Surrogate-model predictions for real and hypothetical materials (not calculations).

Compound	Space group	Theory	IP [eV]
(101) Sr5As2S2 surface	#14	ML-r2SCAN meta-GGA	3.09